ML estimates for real and hypothetical materials (not first-principles results)

Crystal	Symmetry	System	Functional	Remark	Result
nickel diarsenate	C2/m, #12	As–Ni antisite pair, charge: 0	ML-DFT (r2SCAN)	-	formation energy of a close antisite pair 4.00 eV
orthorhombic Cu<sub>3</sub>Al(021) on top of orthorhombic HfSi(001)	-	-	ML-r2SCAN+rVV10	this method failed a lab check	W<sub>sep</sub> 2.90 J/m2
cadmium zinc sulfide (CdZnS<sub>2</sub>)	P-4m2, #115	-	ML-r2SCAN+rVV10	-	average LTC at 300 K excluding isotope scattering, from r2SCAN Boltzmann transport calculations 14.2 W/(m K)
Ga<sub>0.75</sub>In<sub>0.25</sub>As/AlAs heterojunction, (001) orientation, at the in-plane lattice constant of AlAs<sub>0.75</sub>P<sub>0.25</sub>	-	-	ML-HSE06 with spin–orbit coupling	this method failed a lab check	valence band offset ΔE<sub>v</sub> (positive if lower in AlAs) 0.70 eV